At the ML-r²SCAN, quasi-harmonic to first order level, HoGaO3 (space group R-3c) shows a direction-averaged linear expansion coefficient α$_L$(300 K) computed with the r2SCAN functional of 8.4 10⁻⁶/K.
At the ML-DFT-r2SCAN level, Sn5Te4 (space group I4/m) shows a mean linear CTE at 300 K of 20.2 10⁻⁶/K.
At the ML-r²SCAN+U level, FeN (space group P$\bar{1}$) shows a mean linear CTE at 300 K of 4.4 10⁻⁶/K.
At the ML-DFT-r2SCAN level, pyrochlore iridate Ir$_2$Y$_2$O$_7$ shows a mean linear CTE at 300 K of 6.9 10⁻⁶/K.
At the ML-r²SCAN, quasi-harmonic to first order level, Ta$_4$BC$_3$ (space group Cmcm) shows a direction-averaged linear expansion coefficient α$_L$(300 K) computed with the r2SCAN functional of 5.2 10⁻⁶/K.
At the ML-r²SCAN, quasi-harmonic to first order level, SnCuP (space group P6$_3$mc) shows a direction-averaged linear expansion coefficient α$_L$(300 K) computed with the r2SCAN functional of 12.2 10⁻⁶/K.
At the ML-r²SCAN, quasi-harmonic to first order level, La2IrSi (space group Amm2) shows a direction-averaged linear expansion coefficient α$_L$(300 K) computed with the r2SCAN functional of 10.4 10⁻⁶/K.
According to ML-DFT-r2SCAN, Be$_2$Ge$_2$AsSb$_3$ (space group C2) has a mean linear CTE at 300 K of 6.5 10⁻⁶/K.
At the ML-r²SCAN, quasi-harmonic to first order level, Ru$_4$NiNb$_3$Ta$_{11}$ (space group P$\bar{6}$m2) shows a direction-averaged linear expansion coefficient α$_L$(300 K) computed with the r2SCAN functional of 6.0 10⁻⁶/K.
According to ML-r²SCAN, quasi-harmonic to first order, ZrNb2Fe4Co (space group R3m) has a direction-averaged linear expansion coefficient α$_L$(300 K) computed with the r2SCAN functional of 7.8 10⁻⁶/K.
According to ML-r²SCAN, quasi-harmonic to first order, Ni$_4$TiHfSe$_8$ (space group Pnnm) has a direction-averaged linear expansion coefficient α$_L$(300 K) computed with the r2SCAN functional of 12.4 10⁻⁶/K.
According to ML-r²SCAN+rVV10, Re$_6$Si$_3$P$_4$N$_2$ (space group R$\bar{3}$m) has a mean linear CTE at 300 K of 4.7 10⁻⁶/K.
According to ML-r²SCAN, quasi-harmonic to first order, Ni$_3$Co$_2$Hf$_2$Te$_8$Se$_3$ (space group R3m) has a direction-averaged linear expansion coefficient α$_L$(300 K) computed with the r2SCAN functional of 11.7 10⁻⁶/K.
At the ML-DFT-r2SCAN level, Pt$_3$Se (space group Cmcm) shows a mean linear CTE at 300 K of 9.1 10⁻⁶/K.
At the ML-r²SCAN+rVV10, quasi-harmonic to first order level, Ba2SrSe2S (space group Fm-3m) shows a direction-averaged linear expansion coefficient α$_L$(300 K) computed with the r2SCAN functional of 13.1 10⁻⁶/K.
According to ML-DFT-r2SCAN, W$_3$PtCu$_6$Fe (space group Pnma) has a mean linear CTE at 300 K of 9.8 10⁻⁶/K.
At the ML-r²SCAN, quasi-harmonic to first order level, Nb5Te14PdPt3 (space group Imm2) shows a direction-averaged linear expansion coefficient α$_L$(300 K) computed with the r2SCAN functional of 10.5 10⁻⁶/K.
According to ML-r²SCAN, quasi-harmonic to first order, CoGa$_5$B$_6$O$_{18}$ (space group P$\bar{3}$) has a direction-averaged linear expansion coefficient α$_L$(300 K) computed with the r2SCAN functional of 5.5 10⁻⁶/K.
At the ML-DFT-r2SCAN level, VO (space group Pm$\bar{3}$m) shows a mean linear CTE at 300 K of 7.2 10⁻⁶/K.
According to ML-DFT-r2SCAN, Sc4Ir7Re6 (space group Im-3m) has a mean linear CTE at 300 K of 6.7 10⁻⁶/K.
At the ML-r²SCAN, quasi-harmonic to first order level, Zn$_2$MgN$_2$ (space group I4/mcm) shows a direction-averaged linear expansion coefficient α$_L$(300 K) computed with the r2SCAN functional of 12.9 10⁻⁶/K.
At the ML-DFT-r2SCAN level, Fe$_3$Ti$_2$Ta$_5$P$_5$ (space group Amm2) shows a mean linear CTE at 300 K of 7.5 10⁻⁶/K.
At the ML-r²SCAN, quasi-harmonic to first order level, Zr2Re2Pt2O15 (space group C2) shows a direction-averaged linear expansion coefficient α$_L$(300 K) computed with the r2SCAN functional of 5.5 10⁻⁶/K.
According to ML-r²SCAN, quasi-harmonic to first order, Y7Ni12As9 (space group Amm2) has a direction-averaged linear expansion coefficient α$_L$(300 K) computed with the r2SCAN functional of 12.9 10⁻⁶/K.
According to ML-DFT-r2SCAN, CsGa2S4Tl (space group C2/c) has a mean linear CTE at 300 K of 21.3 10⁻⁶/K.
According to ML-r²SCAN, quasi-harmonic to first order, MoZr$_{16}$AsN$_6$ (space group P4/nmm) has a direction-averaged linear expansion coefficient α$_L$(300 K) computed with the r2SCAN functional of 6.7 10⁻⁶/K.
At the ML-r²SCAN, quasi-harmonic to first order level, HgMg$_2$Cs$_3$F$_9$ (space group P$\bar{3}$m1) shows a direction-averaged linear expansion coefficient α$_L$(300 K) computed with the r2SCAN functional of 22.3 10⁻⁶/K.
According to ML-r²SCAN, quasi-harmonic to first order, TaLu$_3$O$_7$ (space group P$\bar{1}$) has a direction-averaged linear expansion coefficient α$_L$(300 K) computed with the r2SCAN functional of 6.0 10⁻⁶/K.
At the ML-DFT-r2SCAN level, BiBO3 (space group R-3c) shows a mean linear CTE at 300 K of 6.3 10⁻⁶/K.
At the ML-r²SCAN+U level, CoMg$_2$LaBaN$_3$O$_4$ (space group P$\bar{4}$2$_1$m) shows a mean linear CTE at 300 K of 10.8 10⁻⁶/K.
At the ML-r²SCAN+rVV10, quasi-harmonic to first order level, alpha-AgMgSb shows a direction-averaged linear expansion coefficient α$_L$(300 K) computed with the r2SCAN functional of 18.2 10⁻⁶/K.
At the ML-r²SCAN, quasi-harmonic to first order level, ReRu3Si4 (space group R3) shows a direction-averaged linear expansion coefficient α$_L$(300 K) computed with the r2SCAN functional of 5.3 10⁻⁶/K.